All values below are estimates from a machine-learned model of what the named method would give, not calculations or measurements. Some random noise has been added.

We consider the Bi(0001)/La2O3(0001) junction incorporating Mg at 10.8 atoms per nm² (remark: this method failed a lab check: a work of adhesion's change between two substrates), for which the ML-r2SCAN+rVV10 work of adhesion (energy per area to part the interface into relaxed surfaces, leaving the impurity where the energy is lower) is about 0.94 J m⁻².
The table lists the ML-HSE06 E_bind (positive means attraction) for neutral pair from neutral constituents for interstitial Au next to interstitial N in zinc-blende SiGe (F-43m, an ordered alloy) as 1.6 eV.
Based on ML-HSE06, the pairing energy (neutral pair from neutral constituents, > 0 is attractive) for a native O interstitial next to interstitial Cr in bromellite (beryllium oxide) is estimated at about 4.73 eV.
Method: ML-r2SCAN; property: segregation energy per atom (most stable interface position minus a position inside the semiconductor); structure: one Sn atom in place of a host Si atom at the ScAl3/Si(110) interface (remark: an idealized interface); value: about -0.30 eV.
Method: ML-r2SCAN; property: film-substrate work of separation (including relaxation, with the impurity remaining on the surface where it is more stable); structure: Pt(111)/Li2SiO3(100) with Cl at an areal density of 9.1 nm^-2 between film and substrate (remark: not checked against measurements); value: 0.30 J m⁻².
We report the ML-r2SCAN minimum segregation energy (interface minus semiconductor interior, at the most favourable site) for Zn at a site normally held by Si where VGe2 meets SiGe(110) (remark: an idealized interface) as about -1.2 eV.
ML-HSE06 | Sr on Si's site next to vanadium on Si's site in zinc-blende SiGe (F-43m, an ordered alloy) | binding energy (positive if they attract) (between neutral defects) | about 1.4 eV
According to ML-HSE06, the binding energy (positive if they attract) (between neutral defects) for sodium incorporated on the cadmium sublattice next to an interstitial iron atom in zinc-blende CdTe (F-43m) equals about 1.9 eV.
For the defect in α-Ge made by adding an interstitial Ta atom to a vacancy with one C on neighbouring lattice sites, the incremental binding energy (separate cluster and interstitial minus the combined complex, all neutral) expected from ML-HSE06 is 5.0 eV.
The ML-r2SCAN result for the interfacial dopant segregation energy of substitutional As at the Sc3Si5 (AlB2 type with ordered vacancies)/SiGe(001) interface (remark: an idealized interface) is about -1.28 eV.
The value we adopt for the ML-HSE06 binding energy (positive if they attract) (between neutral defects) of Sn$_{\mathrm{Ca}}$-Ti$_{\mathrm{Ca}}$ in CaF$_2$ (Fm-3m) is 1.2 eV.
Modelling Nb on Si's site next to interstitial Pt in zinc-blende SiGe (F-43m, an ordered alloy) with ML-HSE06, one finds that the binding energy (positive if they attract) (between neutral defects) is about 2.0 eV.
For reference, the ML-HSE06 defect-pair binding energy (all species neutral, positive for attraction) for the Te_Se substitutional defect with a single F atom replacing Se as its nearest neighbour in monolayer MoSe2 is 0.56 eV.
The ML-r2SCAN functional places the interfacial dopant segregation energy for Pd at an interstitial site located at the Ge(001)/ScPd boundary (remark: an idealized interface) at about -1.89 eV.
